Estimates, from a fitted model

compound | ML-estimated fundamental gap [electron volts]
La5As2Se9Cl3 | 2.0
CsSn0.8W0.2I2Br | 1.4
In0.94Ga0.06Sb | 0.23
CsFe3O5 | 2.1
Os0.95Mg0.05P3 | 0.9
La3Ag0.82Sn0.2Si0.8S7 | 2.6
BiTeN0.2Br0.8 | 0.50
Cd0.48Hg0.52Se | 0.70
Na3AlAs2 | 1.4
VCoO4 | 1.6
Cs4(BaO5)3 | 3.1
Ir0.02Ru0.98Se2 | 0.8
SrPr0.95La0.05CuTe3 [Pnma] | 1.3
CsZn4Al5Te12 | 2.4
Cs2LiDyCl6 [Fm-3m] | 7.4
Ag2ZnCl4 | 4.0